formula & functional & remark & Schottky barrier Φ$_n$ [eV] \\
\hline
single-layer tin diselenide in contact with iron(110) & ML-r²SCAN+rVV10 with HSE06 band edges & this method failed a lab check & 0.38 \\
single-layer bismuth selenide in contact with Ti$_3$C$_2$Cl$_2$ & ML-r²SCAN+rVV10 with HSE06 band edges & this method failed a lab check & -0.62 \\
monolayer MoSi2N4 on Pb(110) & ML-r²SCAN+rVV10 with HSE06 band edges & this method failed a lab check & 0.12 \\
single-layer zirconium trisulfide in contact with tin(100) & ML-r²SCAN+rVV10 with HSE06 band edges & this method failed a lab check & 0.11 \\
monolayer ZrS2 on Cd(10-10) & ML-r²SCAN+rVV10 with HSE06 band edges & this method failed a lab check & 0.29 \\
single-layer germanium selenide in contact with gold(100) & ML-r²SCAN+rVV10 with HSE06 band edges & this method failed a lab check & 1.00 \\
single-layer platinum diselenide in contact with nickel disilicide (111) & ML-r²SCAN+rVV10 with HSE06 band edges & this method failed a lab check & 0.81 \\
single-layer WSi$_2$N$_4$ in contact with ruthenium(0001) & ML-r²SCAN+rVV10 with HSE06 band edges & this method failed a lab check & 0.99 \\
single-layer molybdenum disulfide in contact with graphite & ML-r²SCAN+rVV10 with HSE06 band edges & this method failed a lab check & 0.37 \\
monolayer GaS on TiSe2 & ML-r²SCAN+rVV10 with HSE06 band edges & this method failed a lab check & 1.86 \\
single-layer MoSSe (S side down) in contact with Nb$_2$CS$_2$ & ML-r²SCAN+rVV10 with HSE06 band edges & this method failed a lab check & 1.20 \\
single-layer bismuth oxyiodide in contact with PdBi$_2$ & ML-r²SCAN+rVV10 with HSE06 band edges & this method failed a lab check & -0.48 \\
single-layer indium monoselenide in contact with nickel disilicide (111) & ML-r²SCAN+rVV10 with HSE06 band edges & this method failed a lab check & 0.48 \\
monolayer BiOCl on TaSe2 & ML-r²SCAN+rVV10 with HSE06 band edges & this method failed a lab check & 0.93 \\
single-layer WSi$_2$N$_4$ in contact with lead(110) & ML-r²SCAN+rVV10 with HSE06 band edges & this method failed a lab check & 0.63 \\
single-layer tin diselenide in contact with yttrium(0001) & ML-r²SCAN+rVV10 with HSE06 band edges & this method failed a lab check & 0.27 \\
single-layer germanium monosulfide in contact with dicalcium nitride & ML-r²SCAN+rVV10 with HSE06 band edges & this method failed a lab check & 0.94 \\
single-layer zirconium trisulfide in contact with thallium(10-10) & ML-r²SCAN+rVV10 with HSE06 band edges & this method failed a lab check & 0.05 \\
monolayer Bi2Se3 on Ag(110) & ML-r²SCAN+rVV10 with HSE06 band edges & this method failed a lab check & -0.89 \\
monolayer α-In2Se3 (tetrahedral In down) on Re(0001) & ML-r²SCAN+rVV10 with HSE06 band edges & this method failed a lab check & 0.14 \\
single-layer tungsten diselenide in contact with indium(101) & ML-r²SCAN+rVV10 with HSE06 band edges & this method failed a lab check & 0.52 \\
single-layer arsenene in contact with molybdenum disilicide (110) & ML-r²SCAN+rVV10 with HSE06 band edges & this method failed a lab check & 0.70 \\
single-layer platinum diselenide in contact with silver(111) & ML-r²SCAN+rVV10 with HSE06 band edges & this method failed a lab check & 0.73 \\
single-layer titanium trisulfide in contact with iridium oxide (110) & ML-r²SCAN+rVV10 with HSE06 band edges & this method failed a lab check & 0.15 \\
single-layer titanium trisulfide in contact with niobium diselenide & ML-r²SCAN+rVV10 with HSE06 band edges & this method failed a lab check & 0.85 \\
single-layer germanium monosulfide in contact with tantalum nitride (100) & ML-r²SCAN+rVV10 with HSE06 band edges & this method failed a lab check & 0.79 \\
single-layer MoSi$_2$N$_4$ in contact with cobalt disilicide (110) & ML-r²SCAN+rVV10 with HSE06 band edges & this method failed a lab check & 1.14 \\
single-layer bismuth oxyiodide in contact with zinc(0001) & ML-r²SCAN+rVV10 with HSE06 band edges & this method failed a lab check & -0.33 \\
single-layer tungsten diselenide in contact with niobium disulfide & ML-r²SCAN+rVV10 with HSE06 band edges & this method failed a lab check & 1.92 \\
single-layer tin monoxide in contact with antimony(01-12) & ML-r²SCAN+rVV10 with HSE06 band edges & this method failed a lab check & 1.90 \\
single-layer gallium selenide in contact with ruthenium(10-11) & ML-r²SCAN+rVV10 with HSE06 band edges & this method failed a lab check & 0.96 \\
monolayer GaTe on Cd(10-10) & ML-r²SCAN+rVV10 with HSE06 band edges & this method failed a lab check & 0.53 \\